Calculated results with some random noise added

hexagonal La2O3 (space group P-3m1), Y on La's site next to a vacancy of La / approximate HSE06 (remark: the host may rearrange around Y_La–v_La(0); the host may rearrange around v_La(0)) / energy gain upon Y_La(0) + v_La(0) → Y_La–v_La(0) 0.34 eV
beta-Si3N4, C_Si-O_N pair / approximate HSE06 / defect-pair binding energy for C_Si(0) + O_N(+1) → C_Si–O_N(+1) 1.86 eV